These calculated values have been blurred a little, so none is exact

wurtzite GaN [P63mc], interstitial N next to interstitial N | approximate HSE06 | complex binding energy (> 0 is attractive) for N(i)^{+} + N(i)^{+} → (N(i)-N(i))^{2+} 1.67 eV
wurtzite beryllium oxide [P6_3mc], pair made of an O monovacancy and a B dopant on a Be site | approximate HSE06 (remark: B_Be–v_O can rearrange into a lower defect) | (3+/+) thermodynamic transition level above the valence band edge 3.66 eV
2H-molybdenum disulfide [P6_3/mmc], pair made of a H interstitial defect and a Ta dopant on a Mo site | approximate HSE06 | (0/-) thermodynamic transition level above the valence band edge 1.23 eV
bixbyite indium oxide, pair made of an O monovacancy and a N dopant on an O site | approximate HSE06 (remark: the host may rearrange around N_O–v_O(+4)) | complex binding energy (> 0 is attractive) for N(O)^{2+} + V(O)^{2+} → (N(O)-V(O))^{4+} -0.94 eV
gallium phosphide, phosphorus–gallium divacancy | approximate HSE06 | (2+/+) thermodynamic transition level above the valence band edge -0.02 eV
GeO2 [P42/mnm], Zn migration by the interstitial mechanism, rutile, charge +2 | approximate r2SCAN | migration barrier Em in the [0 0 1] direction 0.19 eV
ZrSiO4 [I41/amd], F on O's site next to La on Zr's site | approximate HSE06 | (+/0) thermodynamic transition level above the valence band edge 0.92 eV
monoclinic gallium oxide, pair made of a C dopant on an O site and an Al dopant on a Ga site | approximate HSE06 | (0/-) thermodynamic transition level above the valence band edge 4.16 eV
gallium arsenide, pair made of a H interstitial defect and a Si dopant on a Ga site | approximate HSE06 | complex binding energy (> 0 is attractive) for neutral defects 1.93 eV
monoclinic zirconia, pair made of a Mg dopant on a Zr site and a C dopant on an O site | approximate HSE06 | (2+/0) thermodynamic transition level above the valence band edge 3.3 eV
lanthanum oxide [P-3m1], interstitial Sb diffusion, hexagonal, -1 charge state | approximate r2SCAN | migration barrier within the (0 0 1) plane 0.36 eV
silicon, pair made of an O interstitial defect and a Te substitutional | approximate HSE06 | (+/0) thermodynamic transition level above the valence band edge 1.33 eV
HZO [Pc], pair made of an O self-interstitial and a W dopant on a Hf site, chemically ordered alloy | approximate HSE06 | (0/-) thermodynamic transition level above the valence band edge 3.44 eV
h-boron nitride [P6_3/mmc], pair made of a Mg dopant on a B site and a C dopant on a N site | approximate HSE06 | (+/0) thermodynamic transition level above the valence band edge 0.72 eV
SiC [P63mc], Sb migration by the vacancy mechanism, 4H, on Si's site, paired with a vacancy of Si, charge -2, unpaired electrons: 1 | approximate r2SCAN | energy barrier for migration in at least the [1 2 0] direction 2.53 eV
monoclinic hafnium oxide [P2_1/c], pair made of a Sc dopant on a Hf site and a S dopant on an O site | approximate HSE06 (remark: S_O–Sc_Hf(+5) may not be converged; the host may rearrange around S_O(+6); S_O(+6) may not be converged; a level of S_O–Sc_Hf may be missing) | complex binding energy (> 0 is attractive) for S(O)^{6+} + Sc(Hf)^{-} → (S(O)-Sc(Hf))^{5+} 2.28 eV
zincblende SiGe, pair made of a Ge monovacancy and an As dopant on a Si site, chemically ordered alloy | approximate HSE06 (remark: As_Si–v_Ge(+1) can rearrange into a lower defect; As_Si–v_Ge(0) can rearrange into a lower defect; at or just beyond a band edge in HSE06) | (+/0) thermodynamic transition level above the valence band edge -0.39 eV
anatase titanium dioxide, pair made of a Nb dopant on a Ti site and an Al dopant on a Ti site | approximate HSE06 | complex binding energy (> 0 is attractive) for Al(Ti)^{-} + Nb(Ti)^{+} → (Al(Ti)-Nb(Ti))^{0} 0.05 eV
Cu2O [Pn-3m], interstitial H next to interstitial H | approximate HSE06 | complex binding energy (> 0 is attractive) for H(i)^{0} + H(i)^{0} → (H(i)-H(i))^{0} 1.16 eV
germanium, interstitial As diffusion, neutral, unpaired electrons: 1 | approximate HSE06 | ΔEm for 3D migration 0.4 eV
zinc oxide, pair made of a Mg dopant on a Zn site and an Al dopant on a Zn site | approximate HSE06 | complex binding energy (> 0 is attractive) for Al(Zn)^{+} + Mg(Zn)^{0} → (Al(Zn)-Mg(Zn))^{+} -0.04 eV
cubic scandium oxide [Ia-3], pair made of a N dopant on an O site and a N dopant on an O site | approximate HSE06 | complex binding energy (> 0 is attractive) for N(O)^{+} + N(O)^{2+} → (N(O)-N(O))^{3+} 3.24 eV
quartz (silica) [P3_221], pair made of a Si monovacancy and a Zr dopant on a Si site | approximate HSE06 (remark: Zr_Si–v_Si(-2) can rearrange into a lower defect; Zr_Si–v_Si(-2) may not be converged; Zr_Si–v_Si(-4) can rearrange into a lower defect; Zr_Si–v_Si(-4) has rearranged away from the named sites; Zr_Si–v_Si(-4) may not be converged; Zr_Si–v_Si can rearrange into a lower defect) | (2-/4-) thermodynamic transition level above the valence band edge 6.14 eV
cubic Y2O3 [Ia-3], Ge on Y's site next to Hf on Y's site | approximate HSE06 (remark: some electrons of Ge_Y(-2) may be the host's own) | complex binding energy (> 0 is attractive) for Ge(Y)^{2-} + Hf(Y)^{0} → (Ge(Y)-Hf(Y))^{2-} 0.43 eV
indium phosphide, pair made of a Cd dopant on an In site and a Cd dopant on an In site | approximate HSE06 | complex binding energy (> 0 is attractive) for Cd(In)^{-} + Cd(In)^{-} → (Cd(In)-Cd(In))^{2-} -0.45 eV
alpha-alumina [R-3c], pair made of an Al monovacancy and a Ge dopant on an Al site | approximate HSE06 (remark: Ge_Al–v_Al can rearrange into a lower defect; v_Al can rearrange into a lower defect) | complex binding energy (> 0 is attractive) for Ge(Al)^{+} + V(Al)^{2-} → (Ge(Al)-V(Al))^{-} 1.49 eV
zircon-type hafnium silicate, pair made of a B dopant on a Si site and an Al dopant on a Si site | approximate HSE06 (remark: Al_Si–B_Si can rearrange into a lower defect) | complex binding energy (> 0 is attractive) for Fermi level in the middle of the gap -0.2 eV
rhombohedral lanthanum aluminate, pair made of an Al monovacancy and a Hf dopant on an Al site | approximate HSE06 (remark: the host may rearrange around Hf_Al–v_Al(+2); the host may rearrange around Hf_Al–v_Al(+1)) | (2+/+) thermodynamic transition level below the conduction band edge 4.42 eV
iridium, diffusion of the Mo(Ir)-V(Ir) complex | approximate r2SCAN | ΔEm for 3D migration 2.87 eV
tungstenite (tungsten disulfide) [P6_3/mmc], pair made of a H interstitial defect and a W monovacancy | approximate HSE06 | complex binding energy (> 0 is attractive) for Fermi level at the valence band maximum 1.67 eV
TaN [P-6m2], vanadium migration by the vacancy mechanism, WC-type, on Ta's site, paired with a vacancy of Ta | approximate r2SCAN | migration barrier within the (0 0 1) plane 3.55 eV
niobium, diffusion of the Mn(Nb)-V(Nb) complex | approximate r2SCAN | ΔEm for 3D migration 0.79 eV